Surrogate-model predictions

ML-estimated r2SCAN gives diffusion of O-site Te via O vacancies in corundum Al2O3 (2+ charge state) a migration barrier of 3.1 eV.